# Values estimated by a neural network for materials that may not exist

Calculations on Sr and Rh on each other's sites in Sr2InRhO5 (Cmc21) (charge: 0) with ML-r²SCAN+U yield an energy to exchange two nearby atoms of 2.54 eV.

Calculations on orthorhombic Ca<sub>12</sub>MgPd<sub>5</sub> (No. 71) with ML-DFT (r2SCAN) yield a plasma frequency of 2.47 eV.

With ML-r²SCAN+rVV10, we obtain for HfO<sub>2</sub>–SiO<sub>2</sub>–MgO–Ta<sub>2</sub>O<sub>5</sub> glass (48.1 mol% HfO<sub>2</sub>, 29.9 mol% SiO<sub>2</sub>, 15 mol% MgO, 7 mol% Ta<sub>2</sub>O<sub>5</sub>) (remark: a learned potential made the glass) a formation energy of -3.31 eV/atom.

Calculations on Ti(0001) on V-terminated VB<sub>2</sub>(0001) (aluminium diboride structure) with ML-r²SCAN+rVV10 (remark: this method failed a lab check) yield a work of separation of 5.23 J/m².

Calculations on monoclinic LiErO<sub>2</sub> (No. 15) (temperature: 300 K) with ML-DFT (r2SCAN) yield an isotopically pure lattice thermal conductivity of 2.66 W/(m K).

With ML-r²SCAN+rVV10, we obtain for Ca3PuO2F6 (Cmmm) a formation energy of -3.90 eV/atom.

Calculations on monoclinic Zr<sub>7</sub>N<sub>10</sub> (No. 12) with ML-DFT (r2SCAN) yield a formation energy of -1.67 eV/atom.

Calculations on an isolated Fe impurity in fcc copper with ML-DFT (r2SCAN) yield a heat of solution from its element of 0.73 eV.

Calculations on SrSi deposited on Ge(110) with ML-DFT (r2SCAN) yield an interface energy of -0.11 J/m².

With ML-hybrid DFT (HSE06), we obtain for substitutional Ce on the In site in tetragonal CuInGeSe<sub>4</sub> (No. 82) (remark: further charges may be stable) a transition level above valence band (+1/0) of 0.29 eV.

With ML-DFT (r2SCAN), we obtain for WN deposited on GaAs(001) an interface energy of -0.90 J/m².

Calculations on a-Zr<sub>0.7</sub>Ti<sub>0.3</sub>O<sub>2</sub> deposited on Ge with ML-r²SCAN with hybrid band edges (remark: a learned potential made the glass; this method failed a lab check) yield an electron barrier of 1.70 eV.